A fitted model's guesses for real and hypothetical materials

ML-r²SCAN+U run on CoO7P2Sr (space group P21/c, #14), calculated at 300 K finished: phonon thermal conductivity of the isotopically pure crystal = 2.4 W/mK
ML-r²SCAN+rVV10 run on K4S14Ti3 (space group C2/c, #15) finished: isotopically pure average lattice thermal conductivity at 300 K (r2SCAN, BTE) = 0.8 W/mK
ML-r²SCAN+U run on Cr3GeO18Si2Te3 (space group P-1, #2), calculated at 300 K finished: phonon thermal conductivity of the isotopically pure crystal = 13 W/mK
ML-DFT-r2SCAN run on Ba3Ge3Ni2O18Si2Sr3 (space group I-4, #82), calculated at 300 K finished: phonon thermal conductivity of the isotopically pure crystal = 1.5 W/mK
ML-r²SCAN+rVV10 run on ZnSiSb2 (space group I-42d), at 300 K finished: phonon thermal conductivity of the isotopically pure crystal = 23 W/mK
ML-DFT-r2SCAN run on Al2In3O12Sc3 (space group P-1, #2), calculated at 300 K finished: phonon thermal conductivity of the isotopically pure crystal = 5 W/mK
ML-r²SCAN+rVV10 run on Cd4PbS5 (space group R3m, #160), calculated at 300 K finished: phonon thermal conductivity of the isotopically pure crystal = 2.4 W/mK
ML-r²SCAN+rVV10 run on CaSn4Te5 (space group Immm, #71), calculated at 300 K finished: phonon thermal conductivity of the isotopically pure crystal = 1.3 W/mK